Machine-learning estimates, not calculations

{"formula": "P4/mmm MnIr(110) on Pnma IrSi(011)", "xc": "surrogate r2SCAN+rVV10", "ideal work of separation [J/m^2]": 3.87}
{"formula": "B6O(01-12) on top of Rb2S(110)", "xc": "surrogate r2SCAN+rVV10", "ideal work of separation [J/m^2]": 1.01}
{"formula": "Nb5N6(0001) on top of VRh3(100)", "xc": "surrogate r2SCAN+rVV10", "ideal work of separation [J/m^2]": 2.73}
{"formula": "Tc(10-10) on top of MoSi2(001)", "xc": "surrogate r2SCAN+rVV10", "ideal work of separation [J/m^2]": 4.66}
{"formula": "LaMg2(111) on top of cubic TaN(100)", "xc": "surrogate r2SCAN+rVV10", "ideal work of separation [J/m^2]": 2.09}
{"formula": "P213 CoSi(100) on R-3 BaSnF6(11-20)", "xc": "surrogate r2SCAN+rVV10", "remark": "this method failed a lab check: work of separation", "ideal work of separation [J/m^2]": 0.37}
{"formula": "Pd(111) on B-terminated aluminium diboride-type TiB2(0001)", "xc": "surrogate r2SCAN+rVV10", "remark": "this method has passed no lab check, and failed one on pairs that react", "ideal work of separation [J/m^2]": 4.5}
{"formula": "Pd(111) on top of Ni2Si(100)", "xc": "surrogate r2SCAN+rVV10", "ideal work of separation [J/m^2]": 4.15}
{"formula": "NbGe2(0001) on top of NiTiO3(0001)", "xc": "surrogate r2SCAN+rVV10", "remark": "this method failed a lab check: work of separation", "ideal work of separation [J/m^2]": 1.82}
{"formula": "Ti5Te4(110) on top of V(100)", "xc": "surrogate r2SCAN+rVV10", "ideal work of separation [J/m^2]": 2.26}
{"formula": "Y3GaO6(110) on top of Ge(111)", "xc": "surrogate r2SCAN+rVV10", "ideal work of separation [J/m^2]": 1.07}
{"formula": "BiSe2(100) on top of LaOF(100)", "xc": "surrogate r2SCAN+rVV10", "ideal work of separation [J/m^2]": 0.7}
{"formula": "Pm-3m HoRh(110) on Fd-3m MgCu2(100)", "xc": "surrogate r2SCAN+rVV10", "ideal work of separation [J/m^2]": 2.62}
{"formula": "HfGe2(001) on top of MgF2(100)", "xc": "surrogate r2SCAN+rVV10", "remark": "this method failed a lab check: work of separation", "ideal work of separation [J/m^2]": 0.5}
{"formula": "ThSe(100) on top of AuSn4(110)", "xc": "surrogate r2SCAN+rVV10", "ideal work of separation [J/m^2]": 1.67}
{"formula": "NiAl(110) on Ta-ended TaN(0001) (ε-TaN structure)", "xc": "surrogate r2SCAN+rVV10", "remark": "this method has passed no lab check, and failed one on pairs that react", "ideal work of separation [J/m^2]": 4.99}